Machine-learning estimates, not calculations

[ML-predicted HSE06] diamond cubic Si (space group Fd-3m), Pt substituting for Si next to interstitial K: binding energy (positive if they attract) (Pt_Si(+1) + K_i(+1) → Pt_Si–K_i(+2)) = -0.07 eV
[ML-HSE06] hafnon (HfSiO4), nearest-neighbour configuration of the Lu_Si substitutional defect and one Nb atom in place of a host Si atom: stabilization energy of the pair in Lu_Si(-1) + Nb_Si(+1) → Lu_Si–Nb_Si(0) = 0.43 eV
[ML-HSE06] sapphire (Al2O3), C on O's site next to Li on Al's site: binding energy (positive if they attract) (C_O(+3) + Li_Al(-2) → C_O–Li_Al(+1)) = 3.62 eV
[ML-HSE06] β-Ga2O3, P on the Ga sublattice in the first coordination shell of the Ga interstitial: defect-pair binding energy for P_Ga(+2) + Ga_i(+1) → P_Ga–Ga_i(+3) = 1.12 eV
[ML-HSE06] HfZrO4 (space group Pc), complex of a single Na atom replacing Hf and one Fe atom in place of a host Zr atom at nearest-neighbour separation, an ordered alloy: energy lowering upon pairing, Fe_Zr(-2) + Na_Hf(-3) → Fe_Zr–Na_Hf(-5) = -0.73 eV
[ML-HSE06] monoclinic ZrO2, nitrogen interstitial beside barium on the zirconium site: binding energy of the pair in charge state 0 = 1.58 eV
[ML-estimated HSE06] wurtzite AlN, Hf on Al's site next to W on Al's site: neutral-state association energy = 1.3 eV
[ML-predicted HSE06] polar orthorhombic HfO2 (space group Pca21), extra K atom between lattice sites directly beside Zr occupying one Hf site: binding energy for E_F pinned at the host's own trapped hole's level = 0.05 eV
[ML-HSE06] bixbyite In2O3, Lu on In's site next to a vacancy of In: binding energy (positive if they attract) (Lu_In(0) + v_In(+1) → Lu_In–v_In(+1)) = 0.28 eV
[surrogate HSE06] InGaZnO4 (space group P2/m), extra, interstitial Fe atom beside a Ga atom occupying a Zn site, an ordered alloy: neutral binding energy = 0.08 eV
[ML-estimated HSE06] zinc-blende BN, nearest-neighbour pair of substitutional Zr on the B site and the Zr_B substitutional defect: binding energy (positive if they attract) (Zr_B(0) + Zr_B(0) → Zr_B–Zr_B(0)) = 1.79 eV
[ML-HSE06] cassiterite (SnO2), Ta on Sn's site next to interstitial Co: energy released by the reaction Ta_Sn(+1) + Co_i(+2) → Ta_Sn–Co_i(+3) = -0.76 eV
[estimated HSE06] wurtzite BeO (space group P63mc), cadmium at a beryllium site next to phosphorus in place of one oxygen atom: reaction energy gain for Cd_Be(+1) + P_O(+3) → Cd_Be–P_O(+4) = 1.06 eV
[ML-HSE06] zinc-blende GaAs, Fe_Ga-W_Ga pair: binding energy at E_F = the valence band's top = 0.28 eV
[estimated HSE06] molybdenite (MoS2) (space group P63/mmc), Y on Mo's site next to interstitial Na: binding energy for E_F pinned at the valence band's top = 0.5 eV
[surrogate HSE06] 3C-SiC, Cl substituting for C with substitutional S on the C site as its nearest neighbour: complex binding energy with E_F at the conduction band's bottom = 0 eV
[estimated HSE06] zinc-blende GaP, nearest-neighbor pair of a H atom at an interstitial site and Fe on the Ga site: neutral-state association energy = 1.94 eV